Approximate values from a learned model for materials that may not exist (not simulated directly)

the Ge(100)–ScAu interface was studied in ML-r2SCAN with HSE06 band edges (remark: this method failed a lab check), where its n-type SBH equals 0.25 eV. the interface between Cd(0001) and B-terminated aluminium diboride-type TiB2(0001) was studied in ML-r2SCAN+rVV10 (remark: this method failed a lab check), where its interface separation energy equals 2.16 J/m^2. ZrRuSi on AlSb(001) was studied in ML-DFT-r2SCAN, where its γ_int equals 0.95 J/m^2. Within ML-DFT-r2SCAN, amorphous Si80Sc20 oxide (remark: a learned potential made the glass) is found to have a formation energy per atom of -3.04 eV/atom.